Source of all values: a machine-learned model estimating the named method's output, not calculations or measurements. Some random noise has been added.

Note that the estimated hybrid DFT (HSE06) E<sub>b</sub> (positive = bound) for neutral defects for the Zn–Au complex (Zn<sub>Si</sub>–Au<sub>Si</sub>) in Si-I is 1.1 eV.
Entry for a single Be4V defect in diamond-cubic germanium with the Mo interstitial attached (remark: all defects neutral): estimated hybrid DFT (HSE06) stepwise interstitial binding energy = about 1.3 eV.
For an interstitial S atom added to the vacancy-centred MgV cluster in diamond-cubic Ge, estimated hybrid DFT (HSE06) gives the neutral-interstitial binding energy as about 3.3 eV.
With estimated hybrid DFT (HSE06), the binding energy for neutral defects (positive = bound) for a nitrogen–silver defect pair (N_Ge–Agᵢ) in diamond-cubic Ge is 0.9 eV.
Note that the estimated hybrid DFT (HSE06) pair binding energy (energy cost of separating the pair) for neutral defects for C on Ge's site next to interstitial Na in diamond-cubic Ge (Fd-3m) is 0.11 eV.
For the binding energy for neutral defects (positive = bound) of a complex of substitutional Cd and substitutional Cu in α-germanium, estimated hybrid DFT (HSE06) yields 0.80 eV.
Based on estimated hybrid DFT (HSE06), the interstitial trapping energy for a vacancy whose nearest neighbours include four N in diamond-cubic germanium with the Co_i defect attached (remark: all defects neutral) is estimated at about 0.76 eV.
The estimated hybrid DFT (HSE06) number for the association energy (neutral defects, isolated defects minus complex) of a pair made of N substituting for Si and Pt at an interstitial site in zinc-blende SiGe (modeled as an ordered alloy) is 1.26 eV.
If you need the association energy (neutral defects, > 0 is attractive) for Na incorporated on the Si sublattice neighboring interstitial Na in zinc-blende SiGe (ordered alloy), estimated hybrid DFT (HSE06) gives 2.2 eV.
With exchange and correlation described by estimated hybrid DFT (HSE06), the E_b for neutral pair from neutral constituents (energy cost of separating the pair) for cobalt in an interstitial position complexed with iron in an interstitial position in zincblende SiGe (F4̄3m, #216, ordered alloy) is about 1.08 eV.
